README: all listed values are machine-learned estimates of what the stated method would give and should not be cited as calculations or measurements. Some random noise has been added.

Applied to a substitutional O atom and an interstitial Nb atom in adjacent positions in the diamond lattice (remark: all defects neutral), ML-predicted HSE06 gives the pair binding energy as 7.2 eV.
The ML-predicted r2SCAN+rVV10 number for the separation energy per unit area (after relaxation, impurity kept on the side that minimizes the energy) of the Sn(100)/ZrSiO4(101) (zircon structure) boundary decorated with 7.9e14 S atoms per square centimetre (remark: this method failed a lab check: a work of adhesion's change between two substrates) is 0.8 J/m2.
For an extra Ti atom between lattice sites and one Cl atom in place of a host As atom side by side in In0.5Ga0.5As, with In and Ga in alternate (001) planes (the real alloy is mostly random), the pair binding strength (energy by which the neutral pair lies below its separate neutral constituents) at the ML-predicted HSE06 level of theory is about 0.4 eV.
According to ML-predicted r2SCAN, the dopant segregation energy (best interface site relative to the semiconductor interior, negative if the interface is preferred) for a single S interstitial at an interface site in the Re/Si(110) stack (remark: an idealized interface) equals -1.9 eV.
For an interface between Mo3Ge and Si(110) containing substitutional N on the Si site (remark: an idealized interface), the ML-predicted r2SCAN best-site segregation energy is -1.8 eV.
For VPt2 (relaxed from COD 1538092) on Si(110) with Ga substituting for Si at the interface (remark: an idealized interface), the ML-predicted r2SCAN segregation energy (best interface site versus semiconductor bulk, negative values favour pile-up) is -1.0 eV.
Here the work of separation (relaxed, with the impurity staying on whichever surface gives the lower energy) for Ni(111) on N-ended ε-TaN-type TaN(11-21) with C impurities at 8.6e14 cm⁻² trapped beneath the film (remark: not checked against measurements) is given by ML-predicted r2SCAN as about 2.4 J/m².
Using ML-predicted HSE06, we find that the stepwise interstitial binding energy for the dopant-decorated vacancy SbV in silicon with the Ru interstitial attached (remark: all defects neutral) is 3.7 eV.
Note on interstitial Zn at the Ge(001) face beneath a layer of Mo3Ge (remark: an idealized interface): segregation energy (dopant energy at the best interface site minus that inside the semiconductor) with ML-predicted r2SCAN is -2.4 eV.
If you need the binding energy for the 1NN complex of a single Sc interstitial with the In-on-Ge substitution in SiGe, ordered as zinc blende (the real alloy is random) (remark: all defects neutral), ML-predicted HSE06 gives 1.66 eV.
The ML-predicted HSE06 binding energy (cost of moving the two defects far apart, all species neutral) for O on the S sublattice and Y on the Mo sublattice side by side in monolayer MoS2 is 0.6 eV.
For reference, the ML-predicted r2SCAN interfacial segregation energy (energy at the preferred interface site, taking the semiconductor interior as zero) for the Ru_i defect at the interface of Ti5Ge3 (Mn5Si3 type) on Ge(001) (remark: an idealized interface) is -3.7 eV.
We consider one Ge atom in place of a host Cu atom as a nearest neighbour of As occupying one O site in Cu2O (Pn-3m) (remark: all defects neutral), for which the ML-predicted HSE06 defect-pair binding energy is about 1.2 eV.
For reference, the ML-predicted r2SCAN segregation energy for an interface between ErSi (CrB type) and Ge(110) containing an extra Pt atom between lattice sites (remark: an idealized interface) is -2.7 eV.
Question: For a pair of adjacent defects in SiGe comprising one Pt atom in place of a host Ge atom and interstitial Nb, what is the neutral-pair binding energy in ML-predicted HSE06? Answer: about 1.77 eV.
Within ML-predicted HSE06, the defect-pair binding energy for one P atom in place of a host Si atom immediately neighbouring one Y atom in place of a host Si atom in SiGe, ordered as zinc blende (the real alloy is random) (remark: all defects neutral) comes to 1.5 eV.
